Estimated by a model fitted to DFT

ML-estimated r2SCAN+rVV10 gives ZrGe (110) (Pnma) on a Cu3NbSe4 (110) (P-43m) substrate (remark: this method failed a lab check: work of separation) a work of separation per unit area of 1.74 J m-2.
ML-estimated r2SCAN+rVV10 gives PtSi (210) with a Fe (110) overlayer (remark: this method has passed no lab check, and failed one on pairs that react) an interface separation energy of 3.08 J m-2.
ML-estimated r2SCAN+rVV10 gives P6422 TaSi2(0001) on Fm-3m CaS(100) (remark: this method failed a lab check: work of separation) a work of separation per unit area of 1.24 J m-2.
ML-estimated r2SCAN+rVV10 predicts that Ag (111) (Fm-3m) on a UO3 (100) (Pm-3m) substrate (remark: this method failed a lab check: work of separation) has a work of separation per unit area of 0.75 J m-2.